Estimated by a model fitted to DFT

We ran surrogate HSE06 on Ag on Al's site next to Zr on Al's site in wurtzite AlN (remark: shallow levels aren't counted) and found that its ε(-1/-2) − E_V is 5.48 eV.

When a nearest-neighbor pair of a Mn interstitial and Mo on the Hf site in monoclinic HfO2 is calculated with ML-predicted HSE06 (remark: shallow levels aren't counted), the ε(+2/+1) referenced to the valence band edge is 2.91 eV.

We ran ML-predicted HSE06 on Li on the Ge sublattice as a nearest neighbour of the B_Ge substitutional defect in quartz-type GeO2 (remark: shallow levels aren't counted) and found that its transition level above valence band (+1/0) is 1.25 eV.

We ran surrogate HSE06 on substitutional Mo on the Zn sublattice next to Sn substituting for Zn in zincite (ZnO) (remark: shallow levels aren't counted) and found that its transition level above valence band (+5/+4) is 0.28 eV.

We ran surrogate HSE06 on the B_Si-Ca_Si pair in zinc-blende SiGe (an ordered alloy) (remark: shallow levels aren't counted) and found that its -2/-3 level, VBM-referenced is 0.97 eV.

When the C_Ti substitutional defect next to a single Fe interstitial in anatase TiO2 is calculated with ML-HSE06 (remark: shallow levels aren't counted), the +2/+1 level relative to the VBM is 2.51 eV.

When the 1NN complex of one Sn atom in place of a host Mo atom with Zr at a site normally held by Mo in molybdenite (MoS2) [P63/mmc] is calculated with ML-predicted HSE06 (remark: shallow levels aren't counted), the -1/-2 level relative to the VBM is 0.23 eV.

We ran surrogate HSE06 on a nearest-neighbor pair of Ge replacing a W atom and B at a W site in bulk 2H-WSe2 (remark: shallow levels aren't counted) and found that its thermodynamic 0/-1 level above the valence band is 0.22 eV.

When the first-neighbour pair formed by a vacant Sn site and a single Mg atom replacing Sn in rutile SnO2 [P42/mnm] is calculated with ML-estimated HSE06 (remark: shallow levels aren't counted), the ε(0/-1) − E_V is 1.48 eV.

We ran ML-estimated HSE06 on F on O's site next to Zn on Hf's site in hafnon, HfSiO4 (remark: shallow levels aren't counted) and found that its transition level above valence band (0/-1) is 0.86 eV.

We ran ML-predicted HSE06 on a S_O substitution beside fluorine replacing an oxygen atom in bixbyite In2O3 (remark: shallow levels aren't counted) and found that its +7/+5 level relative to the VBM is 0.46 eV.

We ran estimated HSE06 on the nearest-neighbour configuration of N on the O sublattice and the Zr monovacancy in Hf0.5Zr0.5O2 in hafnia's polar orthorhombic form, with Hf and Zr in alternate (001) planes (remark: shallow levels aren't counted) and found that its location of ε(+3/+1) above the valence band edge is 1.88 eV.

We ran ML-HSE06 on a complex of Re replacing a Ga atom and a H interstitial in wurtzite GaN (remark: shallow levels aren't counted) and found that its position of the +4/+3 level above the VBM is 0.09 eV.

When Se on the O site paired with an extra, interstitial Mn atom in α-Al2O3 is calculated with estimated HSE06 (remark: shallow levels aren't counted), the thermodynamic +3/+2 level above the valence band is 1.83 eV.

We ran ML-estimated HSE06 on a H interstitial next to an extra, interstitial H atom in bixbyite Y2O3 (remark: shallow levels aren't counted) and found that its energy of the 0/-2 transition above the valence band top is 4.08 eV.

We ran ML-predicted HSE06 on N substituting for Si next to a Co_i interstitial in 4H-SiC [P63mc] (remark: shallow levels aren't counted) and found that its ε(+2/+1) − E_V is 0.91 eV.

We ran surrogate HSE06 on Zr substituting for Ga paired with a Be atom at an interstitial site in 3C-GaP (remark: shallow levels aren't counted) and found that its 0/-1 charge-state transition energy above the VBM is 2.09 eV.

When Ni on W's site next to interstitial Cu in 2H-WS2 is calculated with ML-predicted HSE06 (remark: shallow levels aren't counted), the thermodynamic charge transition level (0/-1) from the valence band is 0.53 eV.

We ran estimated HSE06 on the Sn_Si-V_O pair in quartz (SiO2) [P3221] (remark: shallow levels aren't counted) and found that its transition level above valence band (0/-1) is 6.23 eV.

We ran ML-predicted HSE06 on the nearest-neighbour configuration of Re at a site normally held by Ga and a vacancy left by a missing In atom in InGaZnO4 [P2/m] (an ordered alloy) (remark: shallow levels aren't counted) and found that its +2/+1 level, VBM-referenced is 0.73 eV.

We ran estimated HSE06 on a nearest-neighbor pair of a chromium interstitial and yttrium at a silicon site in sinoite (Si2N2O) (remark: shallow levels aren't counted) and found that its ε(-1/-2) referenced to the valence band edge is 6.59 eV.

When a complex of Ge on the Zr site and a Li_i interstitial in monoclinic ZrO2 [P21/c] is calculated with surrogate HSE06 (remark: shallow levels aren't counted), the E(+1/-1) − E_VBM is 3.55 eV.

When the first-neighbour pair formed by Be at an interstitial site and the S_C substitutional defect in C [Fd-3m] is calculated with ML-predicted HSE06 (remark: shallow levels aren't counted), the transition level above valence band (+1/0) is 3.38 eV.

When Al on Ge's site next to interstitial Mn in germanium is calculated with ML-HSE06 (remark: shallow levels aren't counted), the E(+1/0) − E_VBM is 0.53 eV.

We ran surrogate HSE06 on a complex of the Ca-on-B substitution and substitutional Ta on the B site at nearest-neighbour separation in h-BN [P63/mmc] (remark: shallow levels aren't counted) and found that its transition level above valence band (+2/+1) is 0.74 eV.

When a complex of a substitutional germanium atom and a vanadium interstitial in Si-I is calculated with ML-predicted HSE06 (remark: shallow levels aren't counted), the ε(+/0) − Ev is 1.01 eV.

When a single Cr interstitial as a nearest neighbour of the Cr_i defect in wurtzite BeO [P63mc] is calculated with ML-estimated HSE06 (remark: shallow levels aren't counted), the transition level above valence band (+3/+2) is 2.92 eV.

When the first-neighbour pair formed by Li substituting for Ga and the Se-on-As substitution in cubic GaAs is calculated with surrogate HSE06 (remark: shallow levels aren't counted), the energy of the 0/-1 transition above the valence band top is 0.04 eV.

We ran ML-estimated HSE06 on C on Al's site next to interstitial Fe in rhombohedral perovskite LaAlO3 (remark: shallow levels aren't counted) and found that its +1/-1 level, VBM-referenced is 4.46 eV.

We ran ML-predicted HSE06 on a complex of S at a N site and a V_N vacancy in β-Si3N4 [P63/m] (remark: shallow levels aren't counted) and found that its thermodynamic charge transition level (+2/0) from the valence band is 2 eV.

We ran ML-HSE06 on Ge at a site normally held by Cd as a nearest neighbour of an interstitial Fe atom in cubic CdTe (remark: shallow levels aren't counted) and found that its transition level above valence band (+1/0) is 1.02 eV.

We ran ML-HSE06 on Se on the Zn sublattice paired with an extra F atom between lattice sites at nearest-neighbour distance in zinc-blende ZnSe (remark: shallow levels aren't counted) and found that its (0/-1) level measured from the valence band maximum is 0.95 eV.